Crystal; Symmetry; Functional; Result
Mg11Si5W3N20; No. 164; ML-r2SCAN; average linear thermal expansivity at T = 300 K 6.6 10⁻⁶/K
SrBeF4; No. 107; ML-HSE06; high-frequency dielectric constant 1.96